Estimated by a model fitted to DFT

With ML-r2SCAN, we obtain for the Sc interstitial, q = +3 in zinc-blende InP a hopping barrier for long-range diffusion of 1.66 eV.
Calculations on the W_Cd-V_Cd pair with charge +2 in zinc-blende CdTe with ML-r2SCAN yield a hopping barrier for long-range diffusion of 1.8 eV.
With ML-estimated r2SCAN, we obtain for Ge migration by the vacancy mechanism in NiSi2 [Fm-3m] (fluorite-type, on Si's site, paired with a vacancy of Si) a migration enthalpy of 1.57 eV.
With estimated r2SCAN, we obtain for the Se_P–V_P complex, q = +2 in GaP (zinc-blende) a hopping barrier for long-range diffusion of 2.88 eV.
With ML-HSE06, we obtain for S_F bound to a nearest-neighbour F vacancy in charge state 0 in fluorite CaF2 a migration energy of 1.75 eV.
Calculations on the Co interstitial, q = -1 in SiC (4H) with estimated HSE06 yield a migration barrier of 1.9 eV.
Calculations on the -3 state of vacancy-mediated Sb_Sn (V_Sn partner) in rutile SnO2 with surrogate HSE06 yield a kinetic barrier to long-range diffusion of 2.93 eV.
With estimated r2SCAN, we obtain for Ru_Ge with a neighbouring V_Ge in charge state -1 in germanium a migration energy of 1.23 eV.
With surrogate r2SCAN, we obtain for Au_Ta–V_Ta pair in TaC [Fm-3m] (rock-salt) a migration enthalpy of 4.37 eV.
Calculations on vanadium diffusing interstitially in monoclinic zirconia [P21/c, No. 14] (monoclinic, q = 0) with ML-predicted HSE yield a migration barrier of 2.63 eV.
Calculations on Ni on La moving with a neighbouring V_La, q = +4 in La2O3 [P-3m1] (hexagonal) with ML-estimated HSE06 yield a migration enthalpy of 2.1 eV.
Calculations on the Cd interstitial, q = +1 in Si3N4 (β-phase) with ML-r2SCAN yield a migration barrier of 0.1 eV.
With ML-predicted HSE06, we obtain for the interstitial Re atom [+3] in TiO2 (rutile) a migration barrier of 2.04 eV.
With ML-predicted r2SCAN, we obtain for Ni on Al moving with a neighbouring V_Al in fcc Al a migration barrier of 0.93 eV.
With surrogate r2SCAN, we obtain for O migration by the vacancy mechanism in TaN [P-6m2] (WC-type, on Ta's site, paired with a vacancy of Ta) a kinetic barrier to long-range diffusion of 4.22 eV.
Calculations on interstitial P carrying total charge -1 in zinc-blende ZnSe with ML-r2SCAN yield a rate-limiting migration barrier of 0.81 eV.
With ML-estimated HSE06, we obtain for the Se_O–V_O complex, q = 0 in rhombohedral LiTaO3 a long-range migration barrier of 3.64 eV.
With surrogate r2SCAN, we obtain for Ru migration by the interstitial mechanism in AlN [P63mc] (wurtzite, charge +4) a migration energy of 2.76 eV.
With estimated r2SCAN, we obtain for Se atom at an interstitial site in charge state +2 in In0.5Ga0.5As, with In and Ga in alternate (001) planes (the real alloy is mostly random) a migration energy of 1.01 eV.
With surrogate r2SCAN, we obtain for Cd migration by the interstitial mechanism in HfSiO4 [I41/amd] (zircon-type, charge +2) a migration enthalpy of 0.14 eV.
With ML-HSE06, we obtain for the -3 state of Mn_Y with a neighbouring V_Y in Y2O3 (bixbyite) a migration barrier of 2.34 eV.
Calculations on mobile interstitial N in charge state 0 in BAs (zinc-blende) with surrogate HSE06 yield a migration energy of 1.57 eV.
Calculations on Ti in interstitial configuration in the +2 charge state in Cu2O (cuprite) with ML-estimated HSE06 yield a migration barrier of 0.74 eV.
Calculations on Cl on interstitial sites [-1] in Si (diamond-cubic) with surrogate r2SCAN yield a kinetic barrier to long-range diffusion of 1.13 eV.
With ML-predicted r2SCAN, we obtain for diffusing Pd interstitials in the +1 charge state in ZrSiO4 [I41/amd] (zircon-type) a diffusion barrier of 0.39 eV.
Calculations on migration of interstitial platinum in SnO [P4/nmm] (tetragonal, charge +2) with surrogate r2SCAN yield an energy barrier for diffusion (excluding formation) of 1.08 eV.
With surrogate r2SCAN, we obtain for migration of interstitial tungsten in HfO2 [P21/c] (monoclinic, charge +1) a migration barrier of 2.98 eV.
With ML-estimated r2SCAN, we obtain for interstitial Re [+1] in zinc-blende GaSb a kinetic barrier to long-range diffusion of 0.9 eV.
Calculations on interstitial Ta atoms, q = +2 in bulk 2H-WSe2 with estimated r2SCAN yield an activation energy for migration of 1.82 eV.
Calculations on Ta on interstitial sites [+4] in zinc-blende ZnTe with ML-estimated r2SCAN yield a long-range migration barrier of 1.67 eV.
With surrogate HSE06, we obtain for the -1 state of N(O) diffusing via V(O) in In2O3 [Ia-3] (bixbyite) an activation energy for migration of 2.4 eV.
Calculations on interstitially diffusing Co [+1] in zinc-blende ZnS with ML-estimated r2SCAN yield a migration energy of 0.61 eV.